At the ML-hybrid DFT (HSE06) level, a neutral S vacancy in Zn2SbAsS7 (Imma, #74) shows a change of the net moment by a vacancy of -0.003 μB.
According to ML-DFT (r2SCAN), a neutral La vacancy in Ga10InDy3LaH2 (P-42m, #111) (remark: 4f moments left out) has a change of the net moment by a vacancy of -0.002 μB.
According to ML-r2SCAN+rVV10, a neutral Te vacancy in Ca2Bi2Te5 (P21/c) has a change of the net moment by a vacancy of 0.000 μB.
At the ML-DFT (PBEsol) level, a neutral Bi vacancy in BiAgCuY5 (Fmmm, #69) shows a change of the net moment by a vacancy of 0.004 μB.
At the ML-DFT (r2SCAN) level, a neutral O vacancy in MgSe2As3O8 (R-3m, #166) shows a change of the net moment by a vacancy of -0.010 μB.
According to ML-hybrid DFT (HSE06), a neutral Se vacancy in TiNa2Ge3Se9 (P63/m, #176) has a change of the net moment by a vacancy of 0.001 μB.
At the ML-DFT (r2SCAN) level, a neutral O vacancy in CuP4O11 (P-1, #2) shows a change of the net moment by a vacancy of 0.000 μB.
According to ML-DFT (r2SCAN), a neutral S vacancy in CdCu2SiTe2S2 (C2, #5) has a change of the net moment by a vacancy of -0.001 μB.
At the ML-DFT (r2SCAN) level, a neutral Se vacancy in LiInSe2 (I-42d) shows a change of the net moment by a vacancy of 0.002 μB.
According to ML-r2SCAN+rVV10, a neutral Se vacancy in RhGaSe3 (P21/m, #11) has a change of the net moment by a vacancy of 0.002 μB.
According to ML-DFT (r2SCAN), a neutral O vacancy in LiRh2O6 (P-31m) has a change of the net moment by a vacancy of 0.040 μB.
At the ML-DFT (r2SCAN) level, a neutral La vacancy in La3IrCr5 (P-6m2) shows a change of the net moment by a vacancy of 0.334 μB.